TlTi₂₁Sb₁₃Pb₁₅ (R3) by ML-DFT (r2SCAN) → E_form -0.30 eV atom⁻¹
BaCaCuO₃ (C2/m) by ML-DFT (r2SCAN) → compression modulus 103 GPa
Sc₂Ni₂Sn (Immm) by ML-DFT (r2SCAN) → compression modulus 112 GPa
InAs₁₋ₓPₓ (x = 0.8125)/InₓAl₁₋ₓP (x = 0.8125), pseudomorphic on GaAs(001) by ML-HSE06 + SOC (remark: this method failed a lab check) → valence band step from In₀.₈₁₂₅Al₀.₁₈₇₅P to InAs₀.₁₈₇₅P₀.₈₁₂₅ 0.31 eV
Cr₂SiPd₂Se₃S₃ (Cc) by ML-r2SCAN+rVV10 → shear elastic modulus 24.8 GPa
Y6Cu2S (P21/c), (001) surface by ML-DFT (r2SCAN) → surface energy σ 1.09 J/m2
Sr₆ZrO₈ (Fm3̄m), point defect F_{O} by ML-r2SCAN with HSE06 band edges (remark: further charges may be stable) → (+/0) CTL above the VBM 5.01 eV
HfN/Ge(110) stack by ML-r2SCAN with HSE06 band edges (remark: this method failed a lab check) → electron Schottky barrier 0.67 eV
CoRu2Cu4 (P31m) by ML-DFT (r2SCAN) → predicted bandgap energy 0.00 eV
CuZn(110) on top of zabuyelite-structured Li₂CO₃(001) by ML-r2SCAN+rVV10 with HSE06 band edges → electron Schottky barrier 4.09 eV
Ti₃Sn₇O₂₀ (Cmmm), vanadium atom occupying a Ti lattice site by ML-DD-RSH-CAM (remark: further charges may be stable) → (0/-) CTL above the VBM 2.68 eV
Zr₃FeMoN₅ (P4̄3m) by ML-DFT (r2SCAN) → average linear thermal expansion coefficient at 300 K 6.9 ×10⁻⁶ K⁻¹
Cmc21 BaMgF4(010) on Pm-3m BaZrO3(110) by ML-r2SCAN+rVV10 with HSE06 band edges → valence band step from BaZrO₃ to BaMgF₄ -3.23 eV
CdTeAs (Aea2) by ML-r2SCAN+rVV10 → electron effective mass m* 0.232 m_0
LiBaNpTe₃ (Cmcm) by ML-r2SCAN+rVV10 → effective mass of a hole (m*h) 1.14 m_0
KNaS₂ (P6̄2m) by ML-r2SCAN+rVV10 → compression modulus 25.9 GPa
BaZnSnSe₄ (I222) by ML-DFT (r2SCAN) → predicted bandgap energy 2.03 eV
RuSeS (100) surface (P2₁3) by ML-DFT (r2SCAN) → surface energy σ 1.14 J/m2
SrPd₅P₂ (001) surface (Immm) by ML-DFT (r2SCAN) → r2SCAN-calculated chlorine adsorption energy ΔE_Cl -2.22 eV
YSe(100)/SrCuAs(101̄0) by ML-r2SCAN+rVV10 with HSE06 band edges (remark: this method failed a lab check) → electron Schottky barrier 0.39 eV
C5H5AgBrN3O3 (P21212), N vacancy by ML-r2SCAN+rVV10 with HSE06 band edges (remark: further charges may be stable) → (0/-) CTL above the VBM 2.34 eV
bilayer Nb2NiSe4 by ML-r2SCAN+rVV10 (remark: this method failed a lab check) → work of separation 0.377 J/m2
Sc₃Ir₄Ti (001) surface (P4/mmm) by ML-DFT (LDA) → surface energy σ 2.38 J/m2
ZnP₂(001)/ZrSe₂(0001) by ML-r2SCAN+rVV10 (remark: this method failed a lab check) → work of separation 0.39 J/m2
magnesium hexafluorosilicate (R3̄) by ML-r2SCAN, quasi-harmonic to first order → mean linear thermal expansion coefficient at 300 K from r2SCAN 22.1 ×10⁻⁶ K⁻¹
Y211 (102) surface (I4/mcm) by ML-r2SCAN+rVV10 → ionization potential (IP) 4.06 eV
Ca₂Si₅Rh (Cmcm) by ML-DFT (r2SCAN) → ωp 3.59 eV
Zr₂Rh/InGaP₂(001) stack by ML-r2SCAN with HSE06 band edges (remark: this method failed a lab check) → electron Schottky barrier 0.68 eV
majindeite (Mg₂Mo₃O₈), vanadium atom occupying a Mo lattice site by ML-hybrid DFT (HSE06) (remark: further charges may be stable) → (0/-) CTL above the VBM 1.72 eV
amorphous Si64Al36 oxynitride with 23% N by an ML model of a learned potential → mass density (ρ) 2.63 g/cm3
RhTaPd₄ (Cmmm) by ML-DFT (r2SCAN) → predicted bandgap energy 0.00 eV
non-crystalline Zr₀.₄₈Si₀.₂₄Hf₀.₂₄Ti₀.₀₄O₂ by ML-r2SCAN+rVV10 (remark: a learned potential made the glass) → energy of formation ΔEf -3.48 eV atom⁻¹